Neural-network predictions for materials that may not exist (not first-principles results).

With ML-DFT (r2SCAN), we obtain for AlNi4Si3 in P-6m2, hexagonal an ε″ (interband, 1.5 eV) of 17. With ML-DFT (r2SCAN), we obtain for Cu5LaP3 in Cmcm, orthorhombic an ε″ (interband, 1.5 eV) of 15.